Estimated by a model fitted to DFT

Within surrogate r2SCAN+rVV10, δ-NbN(100) on top of orthorhombic CaAg(001) is found to have a work per unit area to separate the interface into two free surfaces of 1.32 J/m².

Within surrogate r2SCAN+rVV10, P63/mmc V2AlC(0001) on R-3m LaCuO2(01-12) (remark: this method failed a lab check: work of separation) is found to have a work per unit area to separate the interface into two free surfaces of 2.72 J/m².

hexagonal Sr(0001) on top of rhombohedral GeTe(11-20) was studied in surrogate r2SCAN+rVV10 (remark: this method failed a lab check: work of separation), where its work per unit area to separate the interface into two free surfaces equals 1.35 J/m².

hexagonal MnAs(10-10) on top of β′-NbRu(101) was studied in surrogate r2SCAN+rVV10, where its work per unit area to separate the interface into two free surfaces equals 2.93 J/m².

monoclinic ZrTe<sub>3</sub>(001) on top of C15 MgCu<sub>2</sub>(110) was studied in surrogate r2SCAN+rVV10, where its work per unit area to separate the interface into two free surfaces equals 1.26 J/m².

cubic BaSnO<sub>3</sub>(100) on top of orthorhombic PdSe<sub>2</sub>(001) was studied in surrogate r2SCAN+rVV10, where its work per unit area to separate the interface into two free surfaces equals 0.68 J/m².

BaO-terminated BaTiO<sub>3</sub>(001) covered by Ni(001) was studied in surrogate r2SCAN+rVV10 (remark: this method failed a lab check: a work of adhesion's change between two substrates), where its reversible work per unit area to separate the interface into two free surfaces equals 0.77 J/m².

Within surrogate r2SCAN+rVV10, Pm-3m LuMg(100) on I4/m Zr5Te4(100) is found to have a work per unit area to separate the interface into two free surfaces of 1.31 J/m².

Within surrogate r2SCAN+rVV10, cubic Co<sub>2</sub>MnSi(110) on top of hexagonal Zr(10-11) is found to have a work per unit area to separate the interface into two free surfaces of 4.14 J/m².

Within surrogate r2SCAN+rVV10, D022 NbGa<sub>3</sub>(101) on top of monoclinic ZnWO<sub>4</sub>(111) (remark: this method failed a lab check: work of separation) is found to have a work per unit area to separate the interface into two free surfaces of 1.09 J/m².

Within surrogate r2SCAN+rVV10, P63/mmc Ru(0001) on Fm-3m NiSi2(111) is found to have a work per unit area to separate the interface into two free surfaces of 4.17 J/m².

rhombohedral SnSb<sub>2</sub>Te<sub>4</sub>(0001) on top of rhombohedral YOF(0001) was studied in surrogate r2SCAN+rVV10, where its work per unit area to separate the interface into two free surfaces equals 0.23 J/m².